| Formula | Symmetry | Case | Functional | Remark | Result |
|---|---|---|---|---|---|
| tetragonal barium orthostannate (001) on a zircon-type yttrium orthovanadate (100) substrate | - | - | ML-r2SCAN+rVV10 with HSE06 band edges | - | valence band offset Ev(Ba2SnO4) − Ev(YVO4) 1.93 eV |
| Pt(001) on BeAl2O4(100) (olivine structure) | - | - | ML-r2SCAN+rVV10 | this method failed a lab check | work of separation 1.84 J/m^2 |
| amorphous Al0.61Si0.22La0.17O1.61 | - | - | ML-r2SCAN+rVV10 | a learned potential made the glass | E_form -3.27 eV/atom |
| Al4CdSi2HgSb8 | P-1 | - | ML-r2SCAN+rVV10 | without LO-TO splitting | highest optical phonon frequency at Γ 370 cm^-1 |
| CuTi2SbO6 | P-3 | - | ML-r2SCAN | - | ion-clamped dielectric constant 6.96 |
| BaGe0.75Zr0.25O3/sodium tantalate heterojunction, strained to KTaO3 (001) | - | - | an ML model of a dielectric-dependent hybrid + SOC | this method failed a lab check | conduction band offset Ec(NaTaO3) − Ec(BaZr0.25Ge0.75O3) 0.11 eV |
| AcOF | R-3m | - | ML-HSE06 | - | ion-clamped dielectric constant 3.15 |
| C2H7K2NO13V2 | P-1 | - | ML-r2SCAN+U | - | compression modulus 24.7 GPa |
| LaIn0.5Sc0.5O3/potassium tantalate heterojunction, strained to SrSnO3 (001) | - | - | an ML model of a dielectric-dependent hybrid + SOC | this method failed a lab check | conduction band offset Ec(KTaO3) − Ec(LaSc0.5In0.5O3) -2.78 eV |
| K4Ba3Fe13Se21O4 | Pmm2 | at T = 300 K | ML-r2SCAN+U | - | phonon thermal conductivity of the isotopically pure crystal 0.64 W/m-K |
| BaIn2O4 | P21/m | Pd on In's site, in the growth that favours it most | ML-r2SCAN with HSE06 band edges | further charges may be stable | E_form (EF at midgap) 0.80 eV |
| YAs on ZnO(000-1) | - | - | ML-r2SCAN | - | specific interfacial energy -1.83 J/m^2 |